README: all listed values are machine-learned estimates of what the stated method would give and should not be cited as calculations or measurements. Some random noise has been added.

Next is the In(101)/ScB2(10-11) (aluminium diboride structure) junction incorporating O at 6.0 atoms per nm² (remark: this method has passed no lab check, and failed one on pairs that react), where estimated r2SCAN+rVV10 puts the separation energy per unit area (after relaxation, impurity kept on the side that minimizes the energy) at 1.03 J/m².
Next is rutile-type TiO2(110) coated with Al(001), with 13.6 O atoms per square nanometre at the boundary (remark: this method failed a lab check: a work of adhesion's change between two substrates), where estimated r2SCAN+rVV10 puts the relaxed adhesion energy (work per area to split the interface, minimized over which surface keeps the impurity) at 2.5 J/m2.
The entry for the Pd(111)/rutile-type OsO2(110) interface with 6.6e14 atoms/cm² of B (remark: this method has passed no lab check, and failed one on pairs that react) records the estimated r2SCAN+rVV10 interfacial work of separation (both surfaces relaxed, impurity retained by the one that binds it more strongly) as about 2.2 J/m2.
Density functional theory with estimated r2SCAN puts the relaxed work of separation (cost per unit area of detaching the film, with the impurity on the more favourable face) for Pt(001) on lithium niobate-type LiNbO3(11-20) with an amount of Si equivalent to 0.91 ML where the two meet (remark: not checked against measurements) at 1.0 J/m².
For Ru(0001) bonded to Ti-ended PbTiO3(100) (tetragonal perovskite structure) with B impurities at 6.9e14 cm⁻² in between (remark: this method failed a lab check: a work of adhesion's change between two substrates), the film-substrate work of separation (including relaxation, with the impurity remaining on the surface where it is more stable) expected from estimated r2SCAN+rVV10 is about 3.0 J/m².
At the estimated r2SCAN+rVV10 level, the work of separation (relaxed, with the impurity staying on whichever surface gives the lower energy) for Ni(001) on Y2SiO5(-111) (X2 oxyorthosilicate structure) with F at an areal density of 9.2 nm^-2 between them (remark: this method failed a lab check: a work of adhesion's change between two substrates) is 1.7 J/m2.
The table lists the estimated r2SCAN+rVV10 relaxed work of separation (cost per unit area of detaching the film, with the impurity on the more favourable face) for a film of Ag(111) on Sr-ended SrHfO3(010) (orthorhombic perovskite structure) with a sheet density of 6.0e14 B atoms per cm² at the interface (remark: this method failed a lab check: a work of adhesion's change between two substrates) as about 1.47 J/m2.
The estimated r2SCAN+rVV10 value of the impurity-modified work of separation for a film of Pd(001) on lithiophosphate-type Li3PO4(010) with 3.4 atoms/nm² of H at the interface (remark: this method failed a lab check: a work of adhesion's change between two substrates) is 0.9 J/m2.
The film-substrate work of separation (including relaxation, with the impurity remaining on the surface where it is more stable) that estimated r2SCAN+rVV10 assigns to Sr-ended orthorhombic perovskite-type SrHfO3(101) covered first with 2.3e14 atoms/cm² of F and then with Au(111) (remark: this method failed a lab check: a work of adhesion's change between two substrates) is 1.0 J/m².
For a system consisting of Ce(111) on TiSi2(111) (C54 structure) with Cl impurities at 6.7e14 cm⁻² trapped beneath the film (remark: not checked against measurements), the estimated r2SCAN relaxed adhesion energy (work per area to split the interface, minimized over which surface keeps the impurity) is 1.4 J/m².
Using estimated r2SCAN+rVV10, we find that the relaxed adhesion energy (work per area to split the interface, minimized over which surface keeps the impurity) for Au(111) in contact with V-ended cubic perovskite-type SrVO3(001) across an interface containing P at an areal density of 10.3 nm^-2 (remark: this method has passed no lab check, and failed one on pairs that react) is 1.00 J/m2.
Property: relaxed separation work; system: a film of Al3Sc(111) on FeB-type TiSi(001) with B at 1/3 monolayer coverage at the interface (remark: not checked against measurements); estimated r2SCAN value: 2.50 J/m2.
Estimated r2SCAN puts the relaxed work of separation for Sn(100) on rhombohedral MoB2-type MoB2(10-14) with a sheet density of 1.3e15 H atoms per cm² where the two meet (remark: not checked against measurements) at about 0.1 J/m2.
